ML estimates

| crystal | space group | system | theory | result |
|---|---|---|---|---|
| GdRu2Si2 | Immm, #71 | - | ML-r2SCAN | vibrational free energy (50 K) 41 meV/atom |
| Ba4Mn3O8Cl2 | P2/m | at 300 K | ML-r2SCAN+U+rVV10 | tunnelling percent of conductivity 12 |